Surrogate-model predictions

At the ML-r2SCAN+rVV10 level, the Cu<sub>3</sub>Au(111)/TiAl-terminated Ti<sub>3</sub>AlC(001) interface (remark: this method has passed no lab check, and failed one on pairs that react) shows a reversible work per unit area to separate the interface into two free surfaces of 2.98 J/m2. According to ML-r2SCAN+rVV10, bcc W(100) on top of fcc Cu(110) has a work per unit area to separate the interface into two free surfaces of 4.35 J/m2. At the ML-r2SCAN+rVV10 level, P63/mmc C(0001) on R-3m Ba3V2O8(0001) (remark: this method failed a lab check: work of separation) shows a work per unit area to separate the interface into two free surfaces of 0.3 J/m2. At the ML-r2SCAN+rVV10 level, hexagonal TaB<sub>2</sub>(10-12) on top of rock-salt LiH(100) (remark: this method failed a lab check: work of separation) shows a work per unit area to separate the interface into two free surfaces of 1.71 J/m2. According to ML-r2SCAN+rVV10, rhombohedral KErS<sub>2</sub>(10-14) on top of rhombohedral TlSbTe<sub>2</sub>(01-12) has a work per unit area to separate the interface into two free surfaces of 0.43 J/m2. According to ML-r2SCAN+rVV10, B<sub>27</sub>-TiB(001) on top of C15 PrMg<sub>2</sub>(111) has a work per unit area to separate the interface into two free surfaces of 3.13 J/m2. At the ML-r2SCAN+rVV10 level, D022 NbGa<sub>3</sub>(112) on top of cubic RhSi(100) shows a work per unit area to separate the interface into two free surfaces of 2.57 J/m2. According to ML-r2SCAN+rVV10, Cmc21 Bi2GeO5(110) on Fm-3m LiF(100) has a work per unit area to separate the interface into two free surfaces of 0.53 J/m2. At the ML-r2SCAN+rVV10 level, Fm-3m ThP(100) on Cmcm V2B3(111) shows a work per unit area to separate the interface into two free surfaces of 2.27 J/m2. According to ML-r2SCAN+rVV10, hexagonal NbN(10-10) on top of antiperovskite K<sub>3</sub>AuO(110) (remark: this method failed a lab check: work of separation) has a work per unit area to separate the interface into two free surfaces of 0.67 J/m2. According to ML-r2SCAN+rVV10, monoclinic TaSb<sub>2</sub>(001) on top of anti-PbCl2-type Cs<sub>2</sub>S(101) (remark: this method failed a lab check: work of separation) has a work per unit area to separate the interface into two free surfaces of 0.63 J/m2. According to ML-r2SCAN+rVV10, A15 Nb<sub>3</sub>Au(110) on top of hexagonal Pt<sub>2</sub>Ge(10-10) has a work per unit area to separate the interface into two free surfaces of 4.63 J/m2.